Estimates, from a fitted model

# ML-estimated lattice contribution to the thermal conductivity [W/(m K)]; ML-estimated bulk modulus K [GPa]; ML-estimated Debye temperature [K]; ML-estimated thermal conductivity κ [W/(m K)]
NbAlIr2 = 9 260 328 19.5
ScCoSn = 5.7 110 356 4.50
VNiP6 = 12 130 553 5.9
EuCdPb = 1.2 39 164 1.58
Nb0.85Co0.95Rh0.05Sb = 4.0 150 364 6.2
cobalt digermanide = 4.0 140 397 33.5
CaNi4P2 = 5.3 150 437 18.7
Bi4S7 = 1.1 35 189 1.04
Eu2BaSb2 = 1.3 35 182 1.54
F-43m Cd3Ru2As10 = 2.7 90 283 2.55
Pb0.67Sr0.33Se = 1.3 46 194 0.92
Cu3Ho3Sb4 = 2.2 80 284 2.16
BaSiAs2 = 2.2 48 233 2.74
Mg2Ru3O8 = 13 160 487 6.6
TaInCo = 5.7 170 298 7.2
F-43m Nb0.86GeSb0.85P0.15 = 5.1 130 380 7.1
GaP0.65Sb0.35 = 20 77 362 14.3
Nd0.85Fe3.6Ru0.4Sb12 = 1.2 90 295 1.39
I-42m AlCd2AgSe4 = 1.5 53 192 1.04
P-3m1 SrMg2Bi2 = 3.9 36 224 3.72
Nb0.7225Rh0.1275CoSb = 3.3 140 334 3.91
YbGa2In2 = 2.3 55 193 22.5
Pnma Cd0.67Sn0.33O = 2.7 68 269 2.21
GdSi2Ru1.27Rh0.73 = 9 140 347 20.7